Machine-learning estimates, not calculations

According to ML-estimated HSE, an As–Ge defect pair (AsN–GeAl) in w-AlN has a pair binding energy for E<sub>F</sub> at the VBM (positive means attraction) of -1.22 eV.

According to ML-predicted HSE, a Ga–Li defect pair (GaTi–LiTi) in rutile TiO<sub>2</sub> in P4<sub>2</sub>/mnm has a pair binding energy for Ga<sub>Ti</sub><sup>-</sup> + Li<sub>Ti</sub><sup>-</sup> → (Ga<sub>Ti</sub>–Li<sub>Ti</sub>)<sup>2-</sup> (positive means attraction) of 0.17 eV.

At the ML-estimated HSE level, a La–W defect pair (LaIn–WGa) in CuAu-type GaInAs<sub>2</sub> (ordered alloy) shows a pair binding energy for La<sub>In</sub><sup>0</sup> + W<sub>Ga</sub><sup>+</sup> → (La<sub>In</sub>–W<sub>Ga</sub>)<sup>+</sup> (positive means attraction) of 0.07 eV.

According to ML-estimated HSE, interstitial Cr next to interstitial F in hexagonal La2O3 in P-3m1 has a pair binding energy for Cr<sub>i</sub><sup>2-</sup> + F<sub>i</sub><sup>-</sup> → (Cr<sub>i</sub>–F<sub>i</sub>)<sup>3-</sup> (positive means attraction) of 0.13 eV.

At the surrogate HSE level, an As–Pt defect pair (AsC–PtC) in beta-SiC shows a pair binding energy for As<sub>C</sub><sup>+</sup> + Pt<sub>C</sub><sup>+</sup> → (As<sub>C</sub>–Pt<sub>C</sub>)<sup>2+</sup> (positive means attraction) of -0.27 eV.

At the ML-predicted HSE level, a Mg–Mg defect pair (MgGe–MgSi) in zinc-blende SiGe (ordered alloy) shows a pair binding energy for neutral pair from neutral constituents (positive means attraction) of 1.25 eV.

According to ML-predicted HSE, a Si–Zn defect pair (SiY–ZnY) in cubic Y<sub>2</sub>O<sub>3</sub> has a pair binding energy for Si<sub>Y</sub><sup>+</sup> + Zn<sub>Y</sub><sup>-</sup> → (Si<sub>Y</sub>–Zn<sub>Y</sub>)<sup>0</sup> (positive means attraction) of 0.82 eV.

At the surrogate HSE level, Au on Si's site next to Sn on Si's site in diamond cubic Si in Fd-3m shows a pair binding energy for Au<sub>Si</sub><sup>+</sup> + Sn<sub>Si</sub><sup>0</sup> → (Au<sub>Si</sub>–Sn<sub>Si</sub>)<sup>+</sup> (positive means attraction) of 0.29 eV.